Calculated results with some random noise added

Q: What does approximate HSE06 give for La substituting for Hf directly beside one La atom in place of a host Hf atom in ferroelectric orthorhombic HfO2 (remark: the host may rearrange around La_Hf–La_Hf(+1))?
A: The ε(+1/0) above the valence band maximum is 0.7 eV.